# Surrogate-model predictions for real and hypothetical materials (not first-principles results)

With ML-hybrid DFT (HSE06), we obtain for Cr on Ge's site in Ca4GeP4 (P42/nmc) (remark: further charges may be stable) a (0/+1) donor level above the valence band of 0.11 eV. Calculations on an antimony vacancy in CaMg5Sb4 (P-3m1) with ML-hybrid DFT (HSE06) (remark: further charges may be stable) yield a (0/+1) donor level above the valence band of 0.86 eV. With ML-hybrid DFT (HSE06), we obtain for an oxygen atom occupying a selenium lattice site in BiRhSe (P2_13) (remark: further charges may be stable) a (0/+1) donor level above the valence band of 0.01 eV. Calculations on a lanthanum atom occupying a cadmium lattice site in ordered Cd0.75Zn0.25Se (P-43m) with ML-hybrid DFT (HSE06) (remark: further charges may be stable) yield a (0/+1) donor level above the valence band of 1.70 eV. With ML-r²SCAN with HSE06 band edges, we obtain for a selenium self-interstitial in TlLaTeSe (Cmm2) (remark: further charges may be stable) a (0/+1) donor level above the valence band of 0.02 eV. Calculations on a zirconium atom occupying a mercury lattice site in HgCd2SeS2 (Cmc2_1) with ML-r²SCAN+rVV10 with HSE06 band edges (remark: further charges may be stable) yield a (0/+1) donor level above the valence band of 1.36 eV. With ML-r²SCAN with HSE06 band edges, we obtain for a lithium atom occupying a zinc lattice site in Zn2Si2AsP3 (C2) (remark: further charges may be stable) a (0/+1) donor level above the valence band of 0.01 eV. With ML-DD-RSH-CAM, we obtain for a nitrogen-on-gallium antisite defect in Y2InGaN4 (P2) (remark: further charges may be stable) a (0/+1) donor level above the valence band of 1.63 eV. With ML-hybrid DFT (HSE06), we obtain for interstitial H in Li8TaNb7O24 (R3) (remark: further charges may be stable) a (0/+1) donor level above the valence band of 4.37 eV. With ML-hybrid DFT (HSE06), we obtain for interstitial O in Sr2SnO4 (P42212) (remark: further charges may be stable) a (0/+1) donor level above the valence band of 0.91 eV. Calculations on a platinum atom occupying a gallium lattice site in ordered In1.75Ga0.25O3 (C2/c) with ML-hybrid DFT (HSE06) (remark: further charges may be stable) yield a (0/+1) donor level above the valence band of 2.44 eV. Calculations on Si on Al's site in Ag2GaAlSe4 (I-4) with ML-hybrid DFT (HSE06) (remark: further charges may be stable) yield a (0/+1) donor level above the valence band of 1.88 eV. Calculations on an iron atom occupying a scandium lattice site in Sc2O3 (Ia-3) with ML-PBE0 (remark: further charges may be stable) yield a (0/+1) donor level above the valence band of 0.96 eV. With ML-r²SCAN+rVV10 with HSE06 band edges, we obtain for a lanthanum atom occupying a mercury lattice site in HgZn2Se3 (Cc) (remark: further charges may be stable) a (0/+1) donor level above the valence band of 1.41 eV. Calculations on a nitrogen atom occupying an oxygen lattice site in wolframite InNbO4 with ML-r²SCAN with HSE06 band edges (remark: further charges may be stable) yield a (0/+1) donor level above the valence band of 1.73 eV. Calculations on Co on S's site in Li2CuAsS4 (P-1) with ML-hybrid DFT (HSE06) (remark: further charges may be stable) yield a (0/+1) donor level above the valence band of 0.78 eV. With ML-r²SCAN with HSE06 band edges, we obtain for a tellurium atom occupying an oxygen lattice site in BaMo4O8(PO4)2 (I-42m) (remark: further charges may be stable) a (0/+1) donor level above the valence band of 0.98 eV. Calculations on a carbon atom occupying a phosphorus lattice site in Zn7P10 (Fdd2) with ML-r²SCAN with HSE06 band edges (remark: further charges may be stable) yield a (0/+1) donor level above the valence band of 0.36 eV. With ML-hybrid DFT (HSE06), we obtain for a chromium atom occupying an aluminum lattice site in Al2O3 (Pna2_1) (remark: further charges may be stable) a (0/+1) donor level above the valence band of 1.68 eV. With ML-hybrid DFT (HSE06), we obtain for a selenium atom occupying a phosphorus lattice site in BaGe2P2 (P4_2mc) (remark: further charges may be stable) a (0/+1) donor level above the valence band of 1.22 eV. Calculations on a tin atom occupying a silicon lattice site in ordered Ge0.25Si0.75 (Pna2_1) with ML-hybrid DFT (HSE06) (remark: further charges may be stable) yield a (0/+1) donor level above the valence band of 0.01 eV. With ML-r²SCAN with HSE06 band edges, we obtain for a carbon atom occupying a nitrogen lattice site in Sn3N4 (Fd-3m) (remark: further charges may be stable) a (0/+1) donor level above the valence band of 0.87 eV. With ML-r²SCAN with HSE06 band edges, we obtain for a hydrogen interstitial in Cu3P4Se3Br3 (Pnma) (remark: further charges may be stable) a (0/+1) donor level above the valence band of 0.62 eV. Calculations on Zr on Sc's site in Sr2ScAlO5 (P31m) with ML-hybrid DFT (HSE06) (remark: further charges may be stable) yield a (0/+1) donor level above the valence band of 4.45 eV. With ML-r²SCAN+rVV10 with HSE06 band edges, we obtain for a phosphorus vacancy in Ba2MgP2 (Cmc2_1) (remark: further charges may be stable) a (0/+1) donor level above the valence band of 1.55 eV. With ML-hybrid DFT (HSE06), we obtain for a hydrogen interstitial in MgTe (P6_3/mmc) (remark: further charges may be stable) a (0/+1) donor level above the valence band of 1.14 eV. With ML-hybrid DFT (HSE06), we obtain for Sm on Mg's site in MgZnS2 (Pmc21) (remark: further charges may be stable; 4f levels left out) a (0/+1) donor level above the valence band of 3.57 eV. Calculations on a dysprosium atom occupying a copper lattice site in Cu3TaTe4 (P-43m) with ML-r²SCAN+rVV10 with HSE06 band edges (remark: further charges may be stable; 4f levels left out) yield a (0/+1) donor level above the valence band of 1.17 eV. Calculations on an oxygen atom occupying a sulfur lattice site in MgIn2GeS7 (R-3m) with ML-hybrid DFT (HSE06) (remark: further charges may be stable) yield a (0/+1) donor level above the valence band of 0.36 eV. Calculations on an aluminum atom occupying a beryllium lattice site in Ag2BeSiSe4 (I-4) with ML-DD-RSH-CAM (remark: further charges may be stable) yield a (0/+1) donor level above the valence band of 2.86 eV. Calculations on a fluorine atom occupying a sulfur lattice site in La3CuSiS7 (P6_3) with ML-hybrid DFT (HSE06) (remark: further charges may be stable) yield a (0/+1) donor level above the valence band of 2.54 eV.